Surrogate-model predictions

## KErS2 (0001) on CdF2 (111)
ML-estimated r²SCAN+rVV10 results
work per unit area to separate the interface into two free surfaces: 0.46 J m-2